{"formula": "alpha-Ta", "case": "manganese dissolved at low concentration", "xc": "ML-r²SCAN", "heat of solution from its element [eV]": 0.27}
{"formula": "amorphous Hf71Fe20Sr9 oxide", "xc": "ML-r²SCAN", "remark": "a learned potential made the glass", "static dielectric constant": 17.9}
{"formula": "Nb3Os/InP(001) interface", "xc": "ML-r²SCAN with HSE06 band edges", "remark": "this method failed a lab check", "electron barrier [eV]": 0.34}
{"formula": "BaGdCo2O5", "sg": "P4/mmm", "xc": "ML-r²SCAN+U", "plasma frequency [eV]": 2.32}
{"formula": "IrCu5Zn6", "sg": "Cmmm", "xc": "ML-r²SCAN", "formation energy [eV/atom]": -0.13}
{"formula": "Ca2Mn4Ag6SnI8Cl12", "sg": "P212121", "xc": "ML-HSE", "predicted band gap [eV]": 3.24}
{"formula": "USn3", "sg": "R-3m", "xc": "ML-r²SCAN", "predicted band gap [eV]": 0.00}
{"formula": "amorphous SiO2/HfO2 stack with an oxide layer whose cations are 50% boron and 50% titanium", "xc": "ML-r²SCAN", "remark": "a learned potential made the glass; this method failed a lab check; the HfO2 is largely crystalline", "threshold shift [V]": -0.112}
{"formula": "P21/m Ir4Si5(100)/F-43m ZnTe(100) interface", "xc": "ML-r²SCAN+rVV10 with HSE06 band edges", "remark": "this method failed a lab check", "electron barrier [eV]": 1.36}
{"formula": "Ba2BiInSe5", "sg": "Cmc21", "case": "point defect La_Ba", "xc": "ML-r²SCAN+rVV10 with HSE06 band edges", "remark": "further charges may be stable", "transition level above valence band (+1/0) [eV]": 1.80}
{"formula": "β-(AlxIn1−x)2O3 (x = 0.75)–β-(AlxGa1−x)2O3 (x = 0.375) heterointerface, coherently strained to (−201)-oriented β-Al0.5In0.5GaO3", "xc": "an ML model of a dielectric-dependent hybrid + spin-orbit coupling", "remark": "this method failed a lab check", "hole barrier from the first layer into the second [eV]": -0.09}
{"formula": "PaPTe", "sg": "P4/nmm", "xc": "ML-r²SCAN", "shear modulus [GPa]": 41.4}
{"formula": "Li2Mg", "sg": "C2/m", "xc": "ML-r²SCAN+rVV10", "shear modulus [GPa]": 9.3}
{"formula": "Mg10Zn2Se9S3", "sg": "C2/c", "xc": "ML-r²SCAN", "shear modulus [GPa]": 39.5}
{"formula": "Te-Ga-Al glass (12 at.% Ga and 9 at.% Al, balance Te)", "xc": "ML-r²SCAN+D3", "remark": "a learned potential made the glass", "predicted gap without tail states [eV]": 0.99}
{"formula": "Ni4Rh4Zn", "sg": "Pmmm", "xc": "ML-r²SCAN", "formation energy [eV/atom]": -0.03}
{"formula": "KIn(CN)4", "sg": "I41/a", "xc": "ML-DD-RSH-CAM with spin-orbit coupling", "predicted band gap [eV]": 10.10}
{"formula": "CuPSe", "sg": "Pnma", "case": "(011) surface", "xc": "ML-GGA-PBEsol", "work function [eV]": 5.28}
{"formula": "C16H17NSi", "sg": "P21/m", "xc": "ML-r²SCAN+rVV10", "hole mass [m_e]": 6.2}
{"formula": "hafnium silicon lanthanum oxide glass (Hf0.43Si0.3La0.27O1.865)", "xc": "ML-r²SCAN with HSE06's shift", "remark": "a learned potential made the glass; this method failed a lab check", "predicted Tauc gap [eV]": 5.88}
{"formula": "CuAu(101)–GaN(10−10) (wurtzite structure) interface", "xc": "ML-r²SCAN+rVV10", "remark": "this method failed a lab check", "work of separation [J/m²]": 1.73}
{"formula": "Fe2Ga2Se3S", "sg": "C2", "xc": "ML-r²SCAN", "electronic permittivity by r2SCAN": 8.4}
{"formula": "BaCaFeAlO5", "sg": "P212121", "xc": "ML-r²SCAN", "bulk modulus [GPa]": 109}
{"formula": "Eu(OH)Cl", "sg": "P63mc", "case": "(11-28) face", "xc": "ML-r²SCAN", "ionization potential [eV]": 2.42}
{"formula": "SrLaGaO4", "sg": "P212121", "xc": "ML-r²SCAN, quasi-harmonic to first order", "mean linear thermal expansion at 300 K by r2SCAN [10⁻⁶/K]": 10.3}
{"formula": "Rh2Ge/ZnO(000-1) interface", "xc": "ML-r²SCAN with HSE06 band edges", "remark": "this method failed a lab check", "electron barrier [eV]": 0.12}
{"formula": "lanthanum niobium boron oxide glass (La0.39Nb0.36B0.25O1.86)", "xc": "ML-r²SCAN with HSE06's shift", "remark": "a learned potential made the glass; this method failed a lab check", "predicted Tauc gap [eV]": 4.64}
{"formula": "C2/m Ga2O3(100) on P-4m2 AlInAs2(100) [zincblende (110)]", "xc": "ML-r²SCAN+rVV10", "remark": "this method failed a lab check", "work of separation [J/m²]": 0.64}
{"formula": "LaIr4In", "sg": "F-43m", "xc": "ML-r²SCAN", "plasma frequency [eV]": 3.08}
{"formula": "Ti3V4N8", "sg": "R-3m", "xc": "ML-r²SCAN, quasi-harmonic to first order", "mean linear thermal expansion at 300 K by r2SCAN [10⁻⁶/K]": 7.6}
{"formula": "Pn-3m SiC2N4(100) grown on Fm-3m Au(111)", "xc": "ML-r²SCAN+rVV10", "remark": "this method failed a lab check", "work of separation [J/m²]": 1.01}
{"formula": "C10H11CoFO2", "sg": "P21/m", "xc": "ML-r²SCAN+rVV10", "electron effective mass [m_e]": 12.0}